{"formula": "NaCo2As2", "sg": "I4/mmm", "xc": "ML-r2SCAN+rVV10", "bulk elastic modulus [GPa]": 63}
{"formula": "Sr4In12GaAu", "sg": "R-3m", "xc": "ML-r²SCAN", "modulus of rigidity (G) [GPa]": 16.4}
{"formula": "sodium hexafluoroarsenate (NaAsF6)", "sg": "Fm-3m", "xc": "ML-r²SCAN", "effective hole mass [m_0]": 12.3}
{"formula": "CsAgHfS3", "sg": "P21/m", "xc": "ML-r2SCAN and r2SCAN+rVV10", "static dielectric constant κ": 14.8}